# Output of a DFT surrogate for real and hypothetical materials

an ML model of the study of adsorption in HSE06 (starting from r2SCAN's structures) run on (0001) AlC3Sc4 surface in P63/mmc finished: hybrid-DFT (HSE06) adsorption energy for *O = -3.27 eV